Estimates for ideal, clean interfaces

Nb₃Au(110) [Pm3̄n]/tantalum nitride (112̄0) [P6̄m2]
functional: ML-estimated r2SCAN+rVV10
work of separation: 4.3 J/m²